Rough figures, taken from calculations and perturbed at random.

Checked the approximate r²SCAN migration barrier for 3D diffusion for C hopping between interstitial positions in zincblende gallium phosphide (neutral charge state) and got about 0.5 eV.
Approximate HSE predicts the (0/1+) thermodynamic transition level below the conduction band edge for a complex of Sn replacing Ga and Cd replacing Ga in hexagonal gallium nitride to be about 2.96 eV.
When diffusion of the Sn_Mo-V_Mo complex in bcc molybdenum is treated with approximate r²SCAN, the solute–vacancy pair binding energy (negative = repulsive) is 0.69 eV.
Next is a complex of Ti replacing Hf and N replacing O in baddeleyite-type hafnium oxide, where approximate HSE puts the binding energy (energy released on pairing) for neutral pair from neutral constituents at about 0.23 eV.
The approximate HSE prediction for the migration barrier for 3D diffusion of Sb hopping between interstitial positions in zincblende cadmium telluride (3+ charge state) is about 0.92 eV.
Q: What is the approximate r²SCAN segregation energy from bulk In0.5Ga0.5P for substitutional Mg on the Al, Ga or In site at the In0.5Al0.5P/In0.5Ga0.5P(001) heterointerface (0.78 × 10¹⁴ atoms per square centimeter)? A: about 0.0 eV.
